ML-r2SCAN with HSE06 band edges predicts that antisite iron on the sulfur sublattice in Fe2(SO4)3 (P21/c) (at the chemical potential limit most favorable to the defect) (remark: further charges may be stable) has an E_form (EF at midgap) of 2.75 eV. ML-r2SCAN with HSE06 band edges predicts that B on Al's site in Sr3Al3Ge2SbO14 (P321) (in the growth that favours it most) (remark: further charges may be stable) has an E_form (EF at midgap) of 0.67 eV. ML-r2SCAN with HSE06 band edges gives an aluminum atom occupying a tin lattice site in ordered Sn0.75Ge0.25O2 (Immm) (at the chemical potential limit most favorable to the defect) (remark: further charges may be stable) an E_form (EF at midgap) of 1.27 eV. ML-r2SCAN with HSE06 band edges gives C on O's site in InSiO3 (P-31m) (in the growth that favours it most) (remark: further charges may be stable) an E_form (EF at midgap) of 5.49 eV. an ML model of the study of a defect (r2SCAN, against HSE06's band edges) predicts that an interstitial nitrogen atom in ordered Ba0.75Ca0.25O (Pm-3m) (remark: further charges may be stable) has a defect formation energy at mid-gap under the most favorable growth conditions of 2.49 eV. ML-r2SCAN+rVV10 with HSE06 band edges gives In on Be's site in ZnBeTe2 (Pmn21) (in the growth that favours it most) (remark: further charges may be stable) an E_form (EF at midgap) of 1.00 eV. ML-r2SCAN with HSE06 band edges gives an interstitial hydrogen atom in TlPt2Se3 (P-3m1) (at the chemical potential limit most favorable to the defect) (remark: further charges may be stable) an E_form (EF at midgap) of 1.52 eV. ML-r2SCAN with HSE06 band edges predicts that Al on Be's site in AgBeP (P4/nmm) (in the growth that favours it most) (remark: further charges may be stable) has an E_form (EF at midgap) of 1.16 eV. ML-r2SCAN with HSE06 band edges predicts that a native hydrogen interstitial in K2Al2O(OH)6 (Aea2) (at the chemical potential limit most favorable to the defect) (remark: further charges may be stable) has an E_form (EF at midgap) of 0.81 eV. ML-r2SCAN with HSE06 band edges gives a vacant fluorine site in Rb2Sb2(SeO3)3F2 (Cm) (at the chemical potential limit most favorable to the defect) (remark: further charges may be stable) an E_form (EF at midgap) of 1.00 eV. an ML model of the study of a defect (r2SCAN+rVV10, against HSE06's band edges) predicts that a vacant lithium site in Li3TaInS2Cl5 (C2/m) (remark: further charges may be stable) has a defect formation energy at mid-gap under the most favorable growth conditions of 0.39 eV. an ML model of the study of a defect (r2SCAN, against HSE06's band edges) predicts that a lead atom occupying a barium lattice site in BaB4N5H (P21/c) (remark: further charges may be stable) has a defect formation energy at mid-gap under the most favorable growth conditions of 0.70 eV. ML-r2SCAN with HSE06 band edges gives Mg on Ga's site in ZnGa2Se4 (I-4) (in the growth that favours it most) (remark: further charges may be stable) an E_form (EF at midgap) of 0.37 eV. an ML model of the study of a defect (r2SCAN, against HSE06's band edges) predicts that Ga on Ge's site in Ag2CdGeS4 (Pna21) (remark: further charges may be stable) has a defect formation energy at mid-gap under the most favorable growth conditions of 0.29 eV. ML-r2SCAN+rVV10 with HSE06 band edges predicts that a vacant arsenic site in Cs4ZnAs2 (R-3m) (at the chemical potential limit most favorable to the defect) (remark: further charges may be stable) has an E_form (EF at midgap) of 0.38 eV. ML-r2SCAN with HSE06 band edges gives an interstitial carbon atom in Zn2P2O7 (C2/m) (at the chemical potential limit most favorable to the defect) (remark: further charges may be stable) an E_form (EF at midgap) of 4.18 eV. ML-r2SCAN with HSE06 band edges gives an aluminum atom occupying a silicon lattice site in ZnSiAsP (Cc) (at the chemical potential limit most favorable to the defect) (remark: further charges may be stable) an E_form (EF at midgap) of -0.02 eV. an ML model of the study of a defect (r2SCAN+rVV10, against HSE06's band edges) gives N on S's site in Ge5S6 (F-43m) (remark: further charges may be stable) a defect formation energy at mid-gap under the most favorable growth conditions of 1.74 eV. an ML model of the study of a defect (r2SCAN+rVV10, against HSE06's band edges) gives interstitial H in AlSbTe3 (R3m) (remark: further charges may be stable) a defect formation energy at mid-gap under the most favorable growth conditions of 1.20 eV. ML-r2SCAN with HSE06 band edges gives antisite zinc on the selenium sublattice in ordered ZnSe0.5S0.5 (P3m1) (at the chemical potential limit most favorable to the defect) (remark: further charges may be stable) an E_form (EF at midgap) of 2.45 eV. ML-r2SCAN with HSE06 band edges gives an interstitial hydrogen atom in Be2ZnSeS2 (Cmc21) (at the chemical potential limit most favorable to the defect) (remark: further charges may be stable) an E_form (EF at midgap) of 2.26 eV. an ML model of the study of a defect (r2SCAN, against HSE06's band edges) gives a chlorine atom occupying a selenium lattice site in Cu3POSe3 (Cm) (remark: further charges may be stable) a defect formation energy at mid-gap under the most favorable growth conditions of 0.92 eV. ML-r2SCAN with HSE06 band edges predicts that a native fluorine interstitial in KZnF3 (P63/mmc) (at the chemical potential limit most favorable to the defect) (remark: further charges may be stable) has an E_form (EF at midgap) of 0.57 eV. an ML model of the study of a defect (r2SCAN+rVV10, against HSE06's band edges) gives an interstitial hydrogen atom in GaAl3Sb3As (Pmn21) (remark: further charges may be stable) a defect formation energy at mid-gap under the most favorable growth conditions of 1.51 eV. ML-r2SCAN with HSE06 band edges gives Sc on Cu's site in ScFeCoCuO4 (I-4) (in the growth that favours it most) (remark: further charges may be stable) an E_form (EF at midgap) of 3.37 eV. ML-r2SCAN+rVV10 with HSE06 band edges predicts that an yttrium atom occupying a barium lattice site in Ba3P2Se8 (P21/c) (at the chemical potential limit most favorable to the defect) (remark: further charges may be stable) has an E_form (EF at midgap) of 1.49 eV. ML-r2SCAN with HSE06 band edges predicts that an interstitial hydrogen atom in Na4PbO4 (P-1) (at the chemical potential limit most favorable to the defect) (remark: further charges may be stable) has an E_form (EF at midgap) of -0.11 eV. an ML model of the study of a defect (r2SCAN, against HSE06's band edges) gives a thulium atom occupying a zinc lattice site in KZnHgHfO4 (P2/m) (remark: further charges may be stable) a defect formation energy at mid-gap under the most favorable growth conditions of 1.63 eV. an ML model of the study of a defect (r2SCAN, against HSE06's band edges, with one trapped carrier's self-interaction removed) gives interstitial Li in Ti3SnO8 (P2) (remark: further charges may be stable) a defect formation energy at mid-gap under the most favorable growth conditions of -0.69 eV. ML-r2SCAN with HSE06 band edges predicts that antisite indium on the gallium sublattice in ordered In0.75Ga0.25S (Pm) (at the chemical potential limit most favorable to the defect) (remark: further charges may be stable) has an E_form (EF at midgap) of 0.05 eV. ML-r2SCAN with HSE06 band edges gives Se on P's site in BeZnSi2P4 (I-4) (in the growth that favours it most) (remark: further charges may be stable) an E_form (EF at midgap) of 0.68 eV. ML-r2SCAN with HSE06 band edges gives a carbon atom occupying an oxygen lattice site in ordered Sn0.875Ge0.125O2 (Immm) (at the chemical potential limit most favorable to the defect) (remark: further charges may be stable) an E_form (EF at midgap) of 3.03 eV.